Surrogate-model predictions for real and hypothetical materials (not first-principles results):

We ran ML-r²SCAN with hybrid band edges on a film of a-BO$_{0.6}$N$_{0.6}$ on InSb (remark: a learned potential made the glass; this method failed a lab check) and found that its conduction band offset (insulator relative to the semiconductor) is 4.6 eV.